Surrogate-model predictions

When interstitial tantalum diffusion in 3C-silicon carbide (neutral) is calculated with estimated r²SCAN, the migration barrier is 1.56 eV.
When interstitial phosphorus diffusion in ordered zinc-blende SiGe (+3 charge state) is calculated with ML-predicted HSE06, the migration barrier is 1.39 eV.
When interstitial manganese diffusion in rhombohedral lanthanum aluminate (neutral) is calculated with surrogate r²SCAN, the migration barrier is 1.4 eV.
We ran surrogate r²SCAN on interstitial palladium diffusion in rutile germanium dioxide (neutral) and found that its migration barrier is 0.39 eV.
We ran surrogate r²SCAN on interstitial tellurium diffusion in bixbyite indium oxide (neutral) and found that its migration barrier is 1.25 eV.
We ran surrogate r²SCAN on interstitial manganese diffusion in zircon-type hafnium silicate (+4 charge state) and found that its migration barrier is 0.9 eV.
We ran ML-r²SCAN on interstitial manganese diffusion in monoclinic hafnium oxide (+4 charge state) and found that its migration barrier is 2.61 eV.
We ran ML-r²SCAN on diffusion of tellurium-site carbon via tellurium vacancies in ZnTe (zinc telluride) (neutral) and found that its migration barrier is 1.82 eV.